Estimated by a model fitted to DFT

formula & functional & work per unit area to separate the interface into two free surfaces [J m-2] \\
\hline
film of face-centered cubic gold(100) on cubic LaMg(100) & surrogate r2SCAN+rVV10 & 3.13 \\